1. BaZnGe2 [Cmcm]: ML-r2SCAN compression modulus 54 GPa
2. trigonal Zr6Al18InBiPd8 [P-3m1, trigonal]: ML-r2SCAN compression modulus 124 GPa